Properties predicted by machine learning (not calculations)

Crystal & Method & Unrelaxed work of separation [J/m²] \\
\hline
monolayer WSSe (S side down) on TiN(110) & ML-r2SCAN+rVV10 & 1.2 \\
BiOBr monolayer contacted by graphite & ML-r2SCAN+rVV10 & 0.3 \\